Machine-learning estimates, not calculations

Q: What does estimated HSE06 hybrid DFT give for interstitial In next to interstitial vanadium (V, which isn't a vacancy) in bixbyite In2O3 [Ia-3]?
A: The association energy for Fermi level at the host's own trapped hole's level (isolated defects minus complex) is -2.18 eV.

Task: estimate the ML-HSE06 hybrid DFT result for Lu on Hf's site next to Sn on Hf's site in monoclinic HfO2 [P21/c].
Answer: association energy for (Lu_Hf–Sn_Hf)^+ formed from Lu_Hf^+ + Sn_Hf^0 (isolated defects minus complex) 0.16 eV

Task: estimate the surrogate HSE06 hybrid DFT result for the (H_i–K_Zr) defect complex in monoclinic ordered Hf0.5Zr0.5O2 [Pc, No. 7] (alloy with ordered site occupancy).
Answer: association energy for (K_Zr–H_i)^0 formed from K_Zr^- + H_i^+ (isolated defects minus complex) 0.6 eV

Q: What does ML-estimated HSE06 hybrid DFT give for W on Ti's site next to interstitial F in tetragonal SrTiO3 [I4/mcm]?
A: The association energy for (W_Ti–F_i)^+ formed from W_Ti^2+ + F_i^- (isolated defects minus complex) is 0.05 eV.

Q: What does estimated HSE06 hybrid DFT give for the (Ca_i–C_Ca) defect complex in cubic CaF2?
A: The association energy for (C_Ca–Ca_i)^- formed from C_Ca^3- + Ca_i^2+ (isolated defects minus complex) is 4.06 eV.

Q: What does ML-predicted HSE06 hybrid DFT give for the (Ti_B–Ti_B) defect complex in cubic BN?
A: The association energy for (Ti_B–Ti_B)^+ formed from Ti_B^0 + Ti_B^+ (isolated defects minus complex) is 0.75 eV.

Q: What does ML-HSE06 hybrid DFT give for Sn on Mg's site next to interstitial Fe in MgO [Fm-3m]?
A: The association energy for (Sn_Mg–Fe_i)^2- formed from Sn_Mg^- + Fe_i^0 + e⁻ (isolated defects minus complex) is 0.83 eV.

Q: What does estimated HSE06 hybrid DFT give for F on O's site next to interstitial Li in beta-Ga2O3 [C2/m]?
A: The association energy for Fermi level at the conduction band minimum (isolated defects minus complex) is -0.39 eV.

Q: What does ML-HSE06 hybrid DFT give for Ga on C's site next to Pd on C's site in 3C-SiC [F-43m]?
A: The association energy for Fermi level in the middle of the gap (isolated defects minus complex) is 1.04 eV.

Q: What does estimated HSE06 hybrid DFT give for the (Mn_Al–As_N) defect complex in wurtzite AlN [P63mc, No. 186]?
A: The association energy for (As_N–Mn_Al)^0 formed from As_N^0 + Mn_Al^0 (isolated defects minus complex) is 1.03 eV.

Task: estimate the ML-estimated HSE06 hybrid DFT result for the (Li_i–Li_i) defect complex in zinc-blende AsGa.
Answer: association energy for (Li_i–Li_i)^0 formed from Li_i^+ + Li_i^+ + 2 e⁻ (isolated defects minus complex) -0.12 eV

Task: estimate the ML-predicted HSE06 hybrid DFT result for the (Ni_Ti–Mn_Ti) defect complex in rutile O2Ti [P42/mnm, No. 136].
Answer: association energy for (Mn_Ti–Ni_Ti)^- formed from Mn_Ti^0 + Ni_Ti^- (isolated defects minus complex) 0.23 eV

Q: What does ML-predicted HSE06 hybrid DFT give for the (Na_i–F_i) defect complex in wurtzite GaN?
A: The association energy for (F_i–Na_i)^+ formed from F_i^0 + Na_i^+ (isolated defects minus complex) is 0.47 eV.